ML estimates for possibly hypothetical materials (not simulated directly):

[ML-DFT-r2SCAN] ordered Zr0.5Hf0.5Mn [R-3m]: electrical resistivity at 300 K = 58 μΩ cm
[ML-PBEsol + spin-orbit coupling] HfPd2P2 [P-3m1]: electrical resistivity at 300 K = 31.7 μΩ cm
[ML-DFT-r2SCAN] V3Mo2Se6S9 [R-3m]: electrical resistivity at 300 K = 111 μΩ cm
[ML-DFT-r2SCAN] Sm2Co5B2 [P63/mmc]: electrical resistivity at 300 K = 58 μΩ cm
[ML-DFT-r2SCAN] Zr2U4Si4Mo6Pt2C3 [P1]: electrical resistivity at 300 K = 152 μΩ cm
[ML-DFT-r2SCAN] ZrCuAs2 [Amm2]: electrical resistivity at 300 K = 31.1 μΩ cm
[ML-DFT-r2SCAN] Ti3NbCo [C2/m]: electrical resistivity at 300 K = 81 μΩ cm
[ML-DFT-r2SCAN] PrRu2Si2 [P4/nmm]: electrical resistivity at 300 K = 37.5 μΩ cm